Estimates from a network trained on simulations for known or invented materials.

Sr2Ni3AuAs4 (space group P-4m2); ML-r2SCAN meta-GGA; average imaginary part of the interband relative permittivity (800–2500 nm): 34.3
Ga₃Mg₁₂Zn (space group P4/mmm, No. 123); ML-r2SCAN meta-GGA; N(EF) with SOC: 0.370 per eV per atom
CrRhSi (space group Pnma, No. 62); ML-r2SCAN meta-GGA; density of states at the Fermi energy: 0.166 per eV per atom
Ni₂FeNbO₆ (space group R3, No. 146); ML-r²SCAN+U; highest Γ-point LO phonon wavenumber: 754 cm^-1
AgMg₂AlO₄ (space group P-1, No. 2); ML-r2SCAN meta-GGA; vibrational Helmholtz energy A_vib at 1000 K: -191 meV/atom
SrIr₂Sb₂ (space group C2/m, No. 12); ML-r2SCAN meta-GGA; energy of the lowest-lying plasmon: 14.7 eV
Sc₂Ga₃Sb₄Pd₃Rh₄ (space group Immm, No. 71); ML-r2SCAN meta-GGA; ΘD: 264 K
SrSe2S (space group P-421m); ML-r²SCAN+rVV10; ZPVE: 26.7 meV/atom